Estimates for ideal, clean interfaces

Q: What does estimated r2SCAN+rVV10 give for monoclinic Pd₇Se₂(100) on hexagonal ZrNi₃(0001)?
A: The ideal work of separation (W_sep) is 3.48 J/m^2.

Q: What does estimated r2SCAN+rVV10 give for cubic MgPd(110) on cubic InSb(100) (remark: this method failed a lab check: work of separation)?
A: The ideal work of separation (W_sep) is 1.42 J/m^2.

Task: estimate the estimated r2SCAN+rVV10 result for P-3m1 PdTe2(0001) on P63/mmc Hf(10-10).
Answer: ideal work of separation (W_sep) 2.69 J/m^2

Q: What does estimated r2SCAN+rVV10 give for face-centered cubic Pt(111) on face-centered cubic Ni(100)?
A: The ideal work of separation (W_sep) is 4.94 J/m^2.

Task: estimate the estimated r2SCAN+rVV10 result for cubic VFeSb(110) on rhombohedral KYS₂(101̄4).
Answer: ideal work of separation (W_sep) 0.89 J/m^2

Q: What does estimated r2SCAN+rVV10 give for cubic Ca(100) on orthorhombic PtGe(011)?
A: The ideal work of separation (W_sep) is 2.34 J/m^2.

Q: What does estimated r2SCAN+rVV10 give for Fm-3m NiSi2(110) on Cc Cu2SiSe3(010) (remark: this method failed a lab check: work of separation)?
A: The ideal work of separation (W_sep) is 1.25 J/m^2.

Q: What does estimated r2SCAN+rVV10 give for hexagonal Pm(0001) on L12 ThRh₃(111)?
A: The ideal work of separation (W_sep) is 3.31 J/m^2.

Task: estimate the estimated r2SCAN+rVV10 result for orthorhombic Ag₃Sn(001) on rhombohedral NaRhO₂(101̄4) (remark: this method failed a lab check: work of separation).
Answer: ideal work of separation (W_sep) 1.33 J/m^2

Q: What does estimated r2SCAN+rVV10 give for KTaO₃(110) covered by Sb(0001) (remark: this method failed a lab check: a work of adhesion's change between two substrates)?
A: The separation work is 0.29 J/m^2.

Q: What does estimated r2SCAN+rVV10 give for trigonal Pr₂O₂S(0001) on chalcopyrite MgGeP₂(100)?
A: The ideal work of separation (W_sep) is 0.66 J/m^2.

Task: estimate the estimated r2SCAN+rVV10 result for hexagonal Mo₂GaC(0001) on α-Ti₃AlC₂(0001).
Answer: ideal work of separation (W_sep) 5.67 J/m^2